Neural-network predictions for possibly hypothetical materials (not calculations).

compound; theory; specific interfacial energy [J/m2]
MgIr2/O-terminated diamond(111); ML-r2SCAN meta-GGA; -2.38